Estimated by a model fitted to DFT

estimated r2SCAN+rVV10 predicts that orthorhombic HfSi(001) on a cubic ZnS(111)A substrate (remark: this method failed a lab check: work of separation) has a work of separation of 1.3 J/m².

estimated r2SCAN+rVV10 predicts that orthorhombic HfSi(001) on a tetragonal In(110) substrate has a work of separation of 1.75 J/m².

estimated r2SCAN+rVV10 gives cubic SrHg(100) on a rhombohedral NaYS$_{2}$(10$\bar{1}$4) substrate (remark: this method failed a lab check: work of separation) a work of separation of 0.94 J/m².

estimated r2SCAN+rVV10 predicts that Pa-3 MgTe2(110) on Fm-3m TbN(100) has a work of separation of 0.68 J/m².